Output of a DFT surrogate for possibly hypothetical materials

We ran ML-r2SCAN+rVV10 on the (10-1) surface of CH4N8O4 in Pc and found that its specific surface energy is 0.21 J m-2.
When PmPd₄Hg (110) in F4̄3m, no. 216 is calculated with ML-r2SCAN meta-GGA, the specific surface energy is 1.35 J m-2.
When Tl₂Sb₂O(CO₄)₂ (010) in P2₁/c, no. 14 is calculated with ML-GGA-PBEsol, the specific surface energy is 0.17 J m-2.
We ran ML-r2SCAN meta-GGA on the (001) surface of PtIrTe4 in P2/m and found that its specific surface energy is 0.28 J m-2.
When NiAgAl₃ (100) in I4̄m2, no. 119 is calculated with ML-r2SCAN meta-GGA, the specific surface energy is 1.27 J m-2.
When the (10-2) surface of C4H8N2O3 in P21 is calculated with ML-r2SCAN+rVV10, the specific surface energy is 0.22 J m-2.
When the (101) surface of Mg2Zn5AlOF15 in Pmm2 is calculated with ML-r2SCAN meta-GGA, the specific surface energy is 0.68 J m-2.
We ran ML-DFT-LDA on the (10-13) surface of ZrY in P63/mmc and found that its specific surface energy is 1.46 J m-2.
When the (114) surface of SrZn5Ga3Pd in I4/mmm is calculated with ML-r2SCAN meta-GGA, the specific surface energy is 0.92 J m-2.
We ran ML-r2SCAN+rVV10 on Ga₂GeBi (110) in I4̄2d, no. 122 and found that its specific surface energy is 0.63 J m-2.
We ran ML-r2SCAN+rVV10 on Gd₂RuI₂ (0001) in P3̄m1, no. 164 and found that its specific surface energy is 0.10 J m-2.
When the (100) surface of Y2MnAg in P4/mmm is calculated with ML-r2SCAN meta-GGA, the specific surface energy is 1.19 J m-2.